A fitted model's guesses for real and hypothetical materials (not first-principles results):

## Cu2 O3 Sn1 in Imm2
ML-r2SCAN results
formation energy: -0.9 eV per atom

## Ag2 Hg1 Si1 Te4 in I-4
ML-r2SCAN+rVV10 results
shear modulus: 14 GPa

## B4 La1 Ti1 in I4/mmm
ML-PBEsol results
bulk modulus: 167 GPa

## SrHf0.5Ti0.5O3/LaScO3 on PrScO3(001)
an ML model of a dielectric-dependent hybrid+SOC results
remark: this method failed a lab check
hole barrier from the first layer into the second: -0.1 eV

## γ-nickel, dilute Cu impurity
ML-r2SCAN results
heat of solution from its element: 0.2 eV

## trivanadium heptaoxide in P1, S_O defect
ML-r2SCAN with HSE06 band edges results
remark: further charges may be stable
transition level above valence band (+1/0): 1.1 eV

## Cu1 Ge2 Pt1 Y1 in I-4m2
ML-r2SCAN results
formation energy: -0.7 eV per atom

## Ce1 Na1 Pu2 S10 Ta2 in P4/nmm
ML-r2SCAN results
formation energy: -1.7 eV per atom